Rough figures, taken from calculations and perturbed at random

At the approximate HSE06 level, the N_O-N_O pair in ferroelectric orthorhombic HfO2 shows an energy lowering upon pairing, N_O(+1) + N_O(+1) → N_O–N_O(+2) of 3.21 eV.
According to approximate HSE06, C on O's site next to Sr on Zr's site in monoclinic ZrO2 (remark: C_O–Sr_Zr(+4) is lower with its parts further apart; the host may rearrange around C_O–Sr_Zr(+4); C_O–Sr_Zr(+4) may not be converged; C_O(+6) may not be converged) has a charge-conserving binding energy for C_O(+6) + Sr_Zr(-2) → C_O–Sr_Zr(+4) of 2.69 eV.